In place of calculations or measurements, all entries below give a machine-learned model's estimate of what the named method would yield. Some random noise has been added.

As for the nearest-neighbour pair of one Se atom in place of a host O atom and substitutional C on the Hf site in monoclinic HfO2, the pair binding strength (energy by which the neutral pair lies below its separate neutral constituents) with ML-estimated HSE06 comes out at 1.87 eV.
Note that the ML-estimated HSE06 pair stabilization energy (energy saved by combining two neutral defects into a neutral complex) for a pair of adjacent defects in bulk 2H-MoS2 comprising Pd at an interstitial site and the Al_i defect is 0.88 eV.
Entry for zinc-blende AlAs containing Mo on the Al sublattice and the S_As substitutional defect as nearest neighbours (remark: all defects neutral): ML-estimated HSE06 pair binding energy = about 0.2 eV.
In this work, the pair dissociation energy (energy needed to split the neutral pair into isolated neutral defects) for rock-salt MgO with the Cl_O substitutional defect sitting right next to a vacancy on the O sublattice at the ML-estimated HSE06 level is 0.3 eV.
The ML-estimated HSE06 value of the neutral-pair binding energy (positive when the pair is more stable than its separate neutral parts) for Br substituting for N adjacent to a single Co interstitial in GaN is 0.22 eV.
Evaluating the pairing energy (isolated neutral defects minus neutral pair, positive if bound) for an interstitial Cu atom paired with the Ti_i defect at nearest-neighbour distance in In2O3 with ML-estimated HSE06 gives about 0.8 eV.
Note that the ML-estimated HSE06 neutral-state binding energy for a pair of adjacent defects in zinc-blende ZnS comprising an interstitial Sc atom and Li occupying one Zn site is about 4.0 eV.
